YI3(0001)/cubic ZnS(111)B stack, coincidence cell 3 by ML-r²SCAN+rVV10 (remark: this method failed a lab check) -> work of interfacial separation 0.25 J/m²